A fitted model's guesses for possibly hypothetical materials:

When La$_{8}$CuZn$_{2}$ (C2/m) is calculated with ML-r2SCAN meta-GGA, the imaginary dielectric function ε$_{2}$(633 nm) is 24.5.
When NbCu4In (F-43m) is calculated with ML-r2SCAN meta-GGA, the min(E$_{non}$-FM) − E$_{FM}$ is 4 meV per magnetic atom.
When MgMn$_{2}$RuO$_{9}$ (Pmma) (at 300 kelvin) is calculated with ML-r2SCAN meta-GGA, the specific-heat-weighted anharmonic phonon linewidth in percent of frequency is 1.41.
We ran ML-r2SCAN meta-GGA on Ca$_{8}$La$_{2}$Sc$_{12}$Ge$_{4}$O$_{37}$ (P$\bar{1}$) and found that its maximum polar-mode LO frequency ω$_{LO}$ is 759 1/cm.
When TiTa$_{2}$S$_{6}$ (P6$_{3}$/mcm) is calculated with ML-r2SCAN meta-GGA, the bulk/shear modulus ratio is 1.50.
When Tl3AsS3 (R3m) is calculated with ML-r2SCAN+rVV10, the conduction-band effective mass parallel to the ab plane is 0.40 m0.
When C$_{8}$H$_{4}$N$_{16}$Br$_{2}$ (P2$_{1}$/c) is calculated with ML-r2SCAN+rVV10, the gap to the next-higher conduction band is 0.00 eV.
When Cu$_{3}$CrCo$_{2}$ (Cmmm) is calculated with ML-r2SCAN meta-GGA, the solar absorptance at zero transmittance is 35.6 %.
When CaCr4Ga (P-6m2) is calculated with ML-r2SCAN meta-GGA, the C$_{abs}$/V of a small sphere in water (400–700 nm) is 14.1 μm²/μm³.
When YHf(PO$_{4}$)$_{2}$ (R3m) is calculated with ML-r2SCAN+U shifted to the HSE06 gap, the direct optical absorption coefficient α at λ = 589 nm is 0.2 per μm.
When Sc6C3OS2 (C2/m) is calculated with ML-r2SCAN meta-GGA, the C$_{abs}$/V of a small sphere in water (700–1350 nm) is 3.25 μm²/μm³.
We ran ML-r2SCAN meta-GGA on TiTaNiNb (P4mm) and found that its λ × ρ$_{0}$ is 9.2 ×10⁻¹⁶ Ω m².